Machine-learning estimates, not calculations

{"compound": "F-43m BeSe (100) covered by I4_1/a CaWO4 (001)", "method": "ML-predicted r²SCAN+rVV10", "work of separation (WoS) [J m-2]": 1.11}
{"compound": "R-3m Bi (01-15) covered by Pnma NiGe (101)", "method": "ML-predicted r²SCAN+rVV10", "work of separation (WoS) [J m-2]": 1.42}
{"compound": "P6/mmm TaB2 (10-12) covered by Fm-3m Al (100)", "method": "ML-predicted r²SCAN+rVV10", "work of separation (WoS) [J m-2]": 3.15}
{"compound": "Fm-3m Cu (110) covered by R-3m HgIn (11-20)", "method": "ML-predicted r²SCAN+rVV10", "work of separation (WoS) [J m-2]": 2.11}
{"compound": "Cmcm YGe(111) on Pnnm CrB4(001)", "method": "ML-predicted r²SCAN+rVV10", "work of separation (WoS) [J m-2]": 2.75}
{"compound": "P2_1/m PbTi3O7 (101) covered by Pnma MoGe2 (101)", "method": "ML-predicted r²SCAN+rVV10", "remark": "this method failed a lab check: work of separation", "work of separation (WoS) [J m-2]": 0.97}
{"compound": "R-3m Sr2NBr(10-11) on R-3m RbYS2(10-11)", "method": "ML-predicted r²SCAN+rVV10", "work of separation (WoS) [J m-2]": 0.75}
{"compound": "Pm-3m RbCaF3 (100) covered by Fm-3m TaC (100)", "method": "ML-predicted r²SCAN+rVV10", "remark": "this method failed a lab check: work of separation", "work of separation (WoS) [J m-2]": 1.1}